Update: Ba0.87Sr0.13TiO3 ML-estimated direct gap is 2.8 eV.